Within ML-r2SCAN, LuMn6Ge6 (P6/mmm, no. 191) is found to have a log moment slope with log volume of 1.1.